crystal; symmetry; system; functional; ionization energy [eV]
ZnCN2(11-20) slab; R3m; -; ML-r2SCAN+rVV10; 5.72
Cs3BeZn3Rh9S19(1-10) slab; P-1; -; ML-r²SCAN; 4.20
Ba3Al3In2Ga3N10; P-1; (001) surface; ML-r²SCAN; 2.84
As2WO8(100) slab; P21/c; -; ML-r²SCAN; 9.25
MgAl2SiAs4(121) slab; Pmc21; -; ML-r2SCAN+rVV10; 5.45
Ba7Zr(BO3)6(10-14) slab; R-3; -; ML-r²SCAN; 4.22
Y4O4AsI(010) slab; Cc; -; ML-r2SCAN+rVV10; 3.81
Zn3Ga3N7(120) slab; Pna21; -; ML-r²SCAN; 4.75